Surrogate-model predictions

surrogate r2SCAN+rVV10 run on ZrSi2 (010)/Ba2ZrS4 (001) stack (remark: this method failed a lab check: work of separation) finished: W_sep = 1.41 J m-2
surrogate r2SCAN+rVV10 run on GaAs (100)/LaSF (001) stack finished: W_sep = 0.95 J m-2
surrogate r2SCAN+rVV10 run on NbB (111)/Ti (10-11) stack finished: W_sep = 4.86 J m-2
surrogate r2SCAN+rVV10 run on P63/mmc CuS(0001) on Cmcm ZrSi(001) finished: W_sep = 2.14 J m-2
surrogate r2SCAN+rVV10 run on I4/mmm NbGa3(112) on P42/mnm MoO2(101) finished: W_sep = 2.21 J m-2
surrogate r2SCAN+rVV10 run on Mo2N (100)/OsSb2 (010) stack (remark: this method failed a lab check: work of separation) finished: W_sep = 2.06 J m-2
surrogate r2SCAN+rVV10 run on TeO3 (01-12)/SrCu2O2 (100) stack finished: W_sep = 2.16 J m-2
surrogate r2SCAN+rVV10 run on FeRh (110)/Mg2Si (110) stack (remark: this method failed a lab check: work of separation) finished: W_sep = 2.48 J m-2
surrogate r2SCAN+rVV10 run on FeAs2 (010)/SrCN2 (01-12) stack finished: W_sep = 0.35 J m-2
surrogate r2SCAN+rVV10 run on PtS (100)/CaCl2 (100) stack finished: W_sep = 0.5 J m-2
surrogate r2SCAN+rVV10 run on KH (110)/ZnGeP2 (101) stack finished: W_sep = 1.13 J m-2
surrogate r2SCAN+rVV10 run on Al (111)/BiGaO3 (100) stack (remark: this method failed a lab check: work of separation) finished: W_sep = 1.95 J m-2
surrogate r2SCAN+rVV10 run on Cmcm FeAl6(100) on Fm-3m Ni(111) finished: W_sep = 3.72 J m-2
surrogate r2SCAN+rVV10 run on IrO2 (100)/Rb2S (110) stack (remark: this method failed a lab check: work of separation) finished: W_sep = 1.26 J m-2
surrogate r2SCAN+rVV10 run on P4/mmm TiAl(101) on Pm-3m NiAl(110) finished: W_sep = 3.33 J m-2
surrogate r2SCAN+rVV10 run on Zr3Te (110)/RuB2 (110) stack finished: W_sep = 4.81 J m-2
surrogate r2SCAN+rVV10 run on NbAs (101)/Fe3Al2Si4 (001) stack finished: W_sep = 4.26 J m-2
surrogate r2SCAN+rVV10 run on WN (10-10)/NiAs (10-11) stack finished: W_sep = 1.68 J m-2
surrogate r2SCAN+rVV10 run on Ti3AlN (110)/FeAs2 (101) stack (remark: this method failed a lab check: work of separation) finished: W_sep = 3.81 J m-2
surrogate r2SCAN+rVV10 run on HoTe (100)/LuPd (100) stack finished: W_sep = 1.76 J m-2
surrogate r2SCAN+rVV10 run on rhombohedral MoS2 (0001)/cubic CdS (111)B stack finished: W_sep = 0.35 J m-2
surrogate r2SCAN+rVV10 run on Pt3Si (10-1)/Ga2AsP (112) [zincblende (110)] stack (remark: this method failed a lab check: work of separation) finished: W_sep = 1.93 J m-2
surrogate r2SCAN+rVV10 run on TaB2 (0001)/HfSi (110) stack finished: W_sep = 4.01 J m-2
surrogate r2SCAN+rVV10 run on RbHoO2 (10-14)/ZnAs (100) stack finished: W_sep = 0.6 J m-2